Neither calculated nor measured, every value below is a machine-learned model's estimate of what the named method would find. Some random noise has been added.

The ML-estimated DFT-HSE06 data give the interstitial-to-cluster binding energy for an interstitial Ti atom trapped by a vacancy whose nearest neighbours include three Ga in Si (remark: all defects neutral) as about 2.00 eV.
With exchange and correlation described by ML-estimated DFT-HSE06, the pair binding energy for neutral pair from neutral constituents (isolated defects minus complex) for a substitutional Pd dopant neighboring a substitutional Te dopant in diamond cubic silicon (Fd$\bar{3}$m) is about 2.5 eV.
For reference, the ML-estimated DFT-HSE06 binding energy Eb (neutral pair from neutral constituents, positive means attraction) for silicon-site calcium complexed with germanium-site sodium (Ca_Si–Na_Ge) in zinc-blende Si₀.₅Ge₀.₅ (atomically ordered alloy) is about 2.9 eV.
Method: ML-estimated DFT-HSE06; property: binding energy of the complex (neutral pair from neutral constituents, energy released on pairing); structure: C on Ge's site next to interstitial W in zinc-blende SiGe (F-43m, an ordered alloy); value: 0.37 eV.
Q: What is the ML-estimated DFT-HSE06 E_bind (neutral defects, energy cost of separating the pair) for a hafnium–zinc defect pair (Hf_Si–Zn_Si) in zinc-blende GeSi (F-43m, ordered alloy structure)? A: about 0.7 eV.
Property: interstitial detachment energy (cost of moving the added interstitial far from the cluster, all species neutral); system: a vacancy decorated with four Te on adjacent substitutional sites in Ge with Ta at an interstitial site attached; ML-estimated DFT-HSE06 value: 1.2 eV.
Method: ML-estimated DFT-HSE06; property: binding energy of the added interstitial; structure: the Ag interstitial attached to the vacancy-centred AsV cluster in germanium (remark: all defects neutral); value: 3.50 eV.
For a Li atom occupying a Ge lattice site neighboring C in an interstitial position in zinc blende SiGe (No. 216, modeled as an ordered alloy), ML-estimated DFT-HSE06 gives the pair binding energy for neutral pair from neutral constituents (> 0 is attractive) as 3.7 eV.
Note on Nb on Si's site next to interstitial Ag in diamond cubic Si (Fd-3m): association energy (energy released on pairing) for neutral pair from neutral constituents with ML-estimated DFT-HSE06 is 2.58 eV.
The value we adopt for the ML-estimated DFT-HSE06 binding energy (positive if they attract) (between neutral defects) of a sodium–palladium defect pair (Na(Ge)–Pd(i)) in diamond-cubic germanium is 2.5 eV.
The ML-estimated DFT-HSE06 value of the pairing energy for neutral defects (energy released on pairing) for the complex formed by a substitutional Nb dopant and a substitutional vanadium dopant in Ge is 0.7 eV.
Q: What is the ML-estimated DFT-HSE06 Eb (neutral defects, energy released on pairing) for a complex of substitutional gallium and a nitrogen interstitial in Si? A: 1.2 eV.
In the ML-estimated DFT-HSE06 description of interstitial Cr next to interstitial Li in zinc-blende SiGe (F-43m, an ordered alloy), the Eb for neutral pair from neutral constituents (positive = bound) is 0.8 eV.
When the In(Ge)–Cu(Ge) center in zinc blende Si0.5Ge0.5 (chemically ordered alloy) is treated with ML-estimated DFT-HSE06, the binding energy (energy cost of separating the pair) for neutral defects is 0.43 eV.
The E$_b$ (neutral defects, positive if bound) for the cadmium–tin complex (CdSi–SnSi) in zinc-blende Si$_{0.5}$Ge$_{0.5}$ (an ordered alloy), according to ML-estimated DFT-HSE06, is about 0.5 eV.
The interstitial-to-cluster binding energy obtained with ML-estimated DFT-HSE06 for Cl at an interstitial site bound to a vacancy whose nearest neighbours include four Bi in diamond-cubic Ge (remark: all defects neutral) is 0.64 eV.
Property: E$_{bind}$ (neutral pair from neutral constituents, energy released on pairing); system: Cl on Ge's site next to interstitial Nb in diamond-cubic Ge (Fd-3m); ML-estimated DFT-HSE06 value: 2.05 eV.
As for Sc on Si's site next to interstitial O in zinc-blende SiGe (F-43m, an ordered alloy), the binding energy (positive = bound) for neutral pair from neutral constituents with ML-estimated DFT-HSE06 comes out at 1.2 eV.
